The ML-estimated band gap of KRb2GdCl6 is roughly 5.8 electronvolts.